# Surrogate-model predictions for known or invented materials (not simulated directly)

ML-r2SCAN+rVV10 with HSE06 band edges run on PbClF(001)/WSe2(0001) junction finished: ΔEv (PbClF relative to WSe2) = -3.02 eV
ML-r2SCAN+rVV10 run on P63mc KSnAs(10-10) on P4/mmm K2PdCl4(001) (remark: this method failed a lab check) finished: interfacial work of separation = 0.41 J/m²
ML-r2SCAN+rVV10 with HSE06 band edges run on P-3m1 SrMg2As2(10-11) on Ia-3 In2O3(110) finished: ΔEv (SrMg2As2 relative to In2O3) = 2.61 eV
ML-HSE06+SOC run on In0.4375Ga0.5625As/Al0.75Ga0.25P on GaAs(001) (remark: this method failed a lab check) finished: ΔEv (In0.4375Ga0.5625As relative to Al0.75Ga0.25P) = 0.91 eV
an ML model of the study of adsorption in HSE06+D4 (starting from r2SCAN+rVV10's structures) run on hexagonal Sr3YIr2O9 [No. 194], (11-20) face finished: adsorption energy ΔE_O calculated with HSE06+D4 = 1.56 eV
ML-DFT (r2SCAN) run on Ir2NbTc [Fm-3m], (210) surface finished: surface formation energy = 2.78 J/m²
ML-r2SCAN with HSE06 band edges run on orthorhombic ZnSn2O3 [No. 62], N at the O position, in the growth regime where the defect forms most readily (remark: further charges may be stable) finished: formation energy (EF = Eg/2) = 1.65 eV
ML-r2SCAN+rVV10 run on Cu3Au(111)/Si-terminated CoSi(111) interface (remark: this method failed a lab check) finished: interfacial work of separation = 2.91 J/m²